Surrogate-model predictions

Within ML-predicted r2SCAN+rVV10, AuZn (100)/Ti5Si3 (10-10) is found to have a work of interfacial separation of 3.52 J/m^2. CoGa (110)/AgScSe2 (10-10) was studied in ML-predicted r2SCAN+rVV10 (remark: this method failed a lab check: work of separation), where its work of interfacial separation equals 1.27 J/m^2.